Output of a DFT surrogate for real and hypothetical materials (not simulated directly).

Task: estimate the ML-r²SCAN+rVV10 result for a-AlTiYHfOxNy (Al:Ti:Y:Hf = 41:32:14:13, O:N = 82:18) (remark: a learned potential made the glass).
Answer: Young modulus 145 GPa

Task: estimate the ML-DFT-r2SCAN result for amorphous Fe81B9Ti6Hf4 (remark: a learned potential made the glass; the modulus is about 15% above a fully relaxed glass's).
Answer: Young modulus 143 GPa

Task: estimate the ML-DFT-r2SCAN result for amorphous Fe66B16W18 (remark: a learned potential made the glass; the modulus is about 15% above a fully relaxed glass's).
Answer: Young modulus 180 GPa

Q: What does ML-r²SCAN+rVV10 give for a-Si₂₄Te₄₂Zn₃₄ (remark: a learned potential made the glass)?
A: The Young modulus is 39.2 GPa.

Q: What does ML-r²SCAN+rVV10 give for amorphous Sn68Ta19In13 oxide (remark: a learned potential made the glass)?
A: The Young modulus is 120 GPa.

Task: estimate the ML-r²SCAN+rVV10 result for a-Ge₅₄S₂₆Sb₂₀ (remark: a learned potential made the glass).
Answer: Young modulus 48.8 GPa

Task: estimate the ML-r²SCAN+rVV10 result for a-Ge₃₄Sb₁₀Se₃₁Te₂₅ (remark: a learned potential made the glass).
Answer: Young modulus 23.7 GPa

Task: estimate the ML-r²SCAN+rVV10 result for a-Ga₀.₆₁In₀.₁₆Zn₀.₁₄Al₀.₀₉O₁.₄₃ (remark: a learned potential made the glass).
Answer: Young modulus 112 GPa

Task: estimate the ML-r²SCAN+rVV10 result for a-Si₀.₆₃Mg₀.₂₂B₀.₁₅O₁.₇₀₅ (remark: a learned potential made the glass).
Answer: Young modulus 67 GPa

Task: estimate the ML-r²SCAN+rVV10 result for amorphous Sn44Ge27Al18Ni11 oxide (remark: a learned potential made the glass).
Answer: Young modulus 115 GPa

Q: What does ML-DFT-r2SCAN give for a-B₁₉Hf₄₆Si₂₉W₆ (remark: a learned potential made the glass; the modulus is about 15% above a fully relaxed glass's)?
A: The Young modulus is 171 GPa.

Task: estimate the ML-r²SCAN+rVV10 result for a-B₀.₆C₀.₄ (2.101 g/cc) (remark: a learned potential made the glass).
Answer: Young modulus 246 GPa

Task: estimate the ML-r²SCAN+rVV10 result for a-As₄₃B₇P₂₉Te₂₁ (remark: a learned potential made the glass).
Answer: Young modulus 29.4 GPa

Task: estimate the ML-r²SCAN+rVV10 result for a-As₃₀Sb₃₇Se₃₃ (remark: a learned potential made the glass).
Answer: Young modulus 24.1 GPa

Q: What does ML-DFT-r2SCAN give for B₂₅Mg₅₇Mo₉Sr₉ metallic glass (remark: a learned potential made the glass; the modulus is about 15% above a fully relaxed glass's)?
A: The Young modulus is 45.8 GPa.

Q: What does ML-r²SCAN+rVV10 give for a-B₃₉Ge₂₃Te₃₈ (remark: a learned potential made the glass)?
A: The Young modulus is 47.8 GPa.

Task: estimate the ML-r²SCAN+rVV10 result for a-Si₀.₅₃Zn₀.₂₅B₀.₁₂Ca₀.₁O₁.₅₉ (remark: a learned potential made the glass).
Answer: Young modulus 62 GPa

Task: estimate the ML-r²SCAN+rVV10 result for a-Nb₀.₃₉Si₀.₃₆W₀.₂₅O₂.₄₄₅ (remark: a learned potential made the glass).
Answer: Young modulus 46.6 GPa

Task: estimate the ML-r²SCAN+rVV10 result for a-SiCaYOxNy (Si:Ca:Y = 64:18:18, O:N = 84:16) (remark: a learned potential made the glass).
Answer: Young modulus 93 GPa

Task: estimate the ML-r²SCAN+rVV10 result for a-ZrLaAlOxNy (Zr:La:Al = 61:35:4, O:N = 59:41) (remark: a learned potential made the glass).
Answer: Young modulus 110 GPa

Task: estimate the ML-r²SCAN+rVV10 result for amorphous Sb20Ge9Ag7Se64 (remark: a learned potential made the glass).
Answer: Young modulus 20.1 GPa

Q: What does ML-r²SCAN+rVV10 give for a-In₀.₈₇Si₀.₁₃O₁.₅₆₅ (remark: a learned potential made the glass)?
A: The Young modulus is 102 GPa.

Q: What does ML-r²SCAN+rVV10 give for a-Ti₀.₅₂Bi₀.₂₁Mg₀.₁₉Hf₀.₀₈O₁.₇₀₅ (remark: a learned potential made the glass)?
A: The Young modulus is 104 GPa.

Q: What does ML-r²SCAN+rVV10 give for Ge₉In₉₁ metallic glass (remark: a learned potential made the glass)?
A: The Young modulus is 39.2 GPa.